Approximate values from a learned model.

Q: What does ML-HSE06 with spin–orbit coupling give for the Si₀.₁₅₆₂₅Ge₀.₈₄₃₇₅/C₀.₂₈₁₂₅Sn₀.₇₁₈₇₅ heterojunction (substrate: Si₀.₉₃₇₅Ge₀.₀₆₂₅(001)) (remark: this method failed a lab check)?
A: The band offset VBM(first layer) − VBM(second layer) is -0.34 eV.

Task: estimate the ML-DFT (r2SCAN) result for amorphous B60Co33Zr7 oxide (remark: a learned potential made the glass).
Answer: total dielectric constant (electronic + ionic) 7.39